Calculated results with some random noise added

4H-SiC, one C atom in an interstitial position and a single Al atom replacing Si side by side by approximate HSE06 -> thermodynamic charge transition level (-1/-2) from the valence band 3.26 eV
diamond, diffusing Cu interstitials [+1] by approximate r2SCAN (remark: The lowest form's or the saddle's largest moves, in the smaller cell and then in HSE06, add up to over 0.8 Å, so HSE06's value is less sure) -> diffusion barrier (in all three dimensions) 0.18 eV
Hf0.5Zr0.5O2 in hafnia's polar orthorhombic form, with Hf and Zr in alternate (001) planes, vacant Hf site with one Ta atom in place of a host Hf atom as its nearest neighbour by approximate HSE06 (remark: Ta_Hf–v_Hf(-4) may not be converged; v_Hf can rearrange into a lower defect) -> binding energy (positive if they attract) (Ta_Hf(0) + v_Hf(-4) → Ta_Hf–v_Hf(-4)) 0.39 eV
wurtzite GaN (space group P63mc), As_N-Zn_Ga complex by approximate HSE06 (remark: As_N–Zn_Ga can rearrange into a lower defect) -> complex binding energy, As_N(+1) + Zn_Ga(0) → As_N–Zn_Ga(+1) 1.35 eV
wurtzite AlN, Y on Al's site next to interstitial N by approximate HSE06 -> neutral complex dissociation energy 0.59 eV
α-Al2O3 (space group R-3c), Cl on O's site next to Ga on Al's site by approximate HSE06 -> Fermi-level-dependent binding energy at mid-gap 0.25 eV
HfO2 (space group Pca21), C on O's site next to Y on Hf's site by approximate HSE06 -> complex binding energy for total charge +1 0.29 eV
rock-salt MgO, N on the O site by approximate HSE06 -> +3/+1 level below the conduction band minimum 6.25 eV
SiGe (space group F-43m), Ni(i) in the 0 charge state, ordered zinc-blende by approximate HSE06 -> migration energy (in all three dimensions) 0.6 eV
silicon, one N atom in place of a host Si atom as a nearest neighbour of Sn occupying one Si site by approximate HSE06 -> transition level below conduction band (0/-1) 0.51 eV
wurtzite ZnO (space group P63mc), tin replacing a zinc atom beside chlorine in place of one oxygen atom by approximate HSE06 -> transition level above valence band (+3/+1) 2.47 eV
zinc-blende ZnTe, Si_i, q = 0 by approximate r2SCAN -> migration enthalpy (in all three dimensions) 0.28 eV
cubic Y2O3, Al substituting for Y immediately neighbouring Hf on the Y sublattice by approximate HSE06 -> ε(0/-1) above the valence band maximum 5.5 eV
germanium, As on the Ge sublattice next to the Si-on-Ge substitution by approximate HSE06 -> binding energy in the neutral charge state 0.08 eV
zinc-blende GaAs, As on Ga's site next to Ga on As's site by approximate HSE06 -> binding energy (positive if they attract) (Fermi level at the valence band's top) 1.53 eV
tetragonal SrTiO3, first-neighbour pair formed by Mg substituting for Ti and an interstitial H atom by approximate HSE06 (remark: sensitive to the host's soft mode; the perfect host can distort, which the reference lacks; the host may rearrange around Mg_Ti–H_i(+1); the host may rearrange around Mg_Ti(0)) -> energy lowering upon pairing, Mg_Ti(0) + H_i(+1) → Mg_Ti–H_i(+1) 0.27 eV